Estimates, from a fitted model

# ML-estimated highest phonon frequency [THz]; ML-estimated Debye temperature Θ_D [K]
CrTaTe4: 7.30, 167
SbS: 9.06, 202
AlInTe3: 10.8, 175
K2Ca(TiO3)2: 24.6, 469
Mn2Sb0.67Sn0.33: 7.28, 248
Na6Al2ZnSnP6: 12.3, 323
K2MoBr6: 7.88, 136
IrPdS4: 12.6, 283
Al2Co2AgO6: 22.9, 503
SbOH: 62.3, 220
NaV(PO4)F: 32.8, 522
Ca2CoMoO6: 23.5, 495
Ag2C2: 43.1, 257
Ce2.7Pr0.3InO0.87: 9.47, 216
Rb3Bi2Cl9: 8.54, 157
Ba4Yb2NdTa3O16: 23.6, 374
SrLu2Ni3Br6O22: 26.0, 312
K3Dy0.03B0.97P2O8: 39.0, 398
cubic C4H6AsN2BrF6 (#205): 88.1, 208
Ba2EuBr7: 5.35, 149
Cu2MnSnTe4: 6.33, 193
Eu2Ir2S7: 11.4, 265
In0.9Sb1.1Se0.003: 5.45, 196
rhombohedral Ag3TeS3Cl (#160): 11.1, 146
CdSe2Cl: 7.78, 175
Na2PdSe2: 7.16, 207
KCuSe2: 7.33, 187
Cs6Hg2Pt3I4Br18: 6.94, 108
InSnRu: 7.18, 277
DyCoRu3: 8.50, 287
Ca4Ti6Tl2O17: 23.8, 511
KCoCl3: 9.23, 212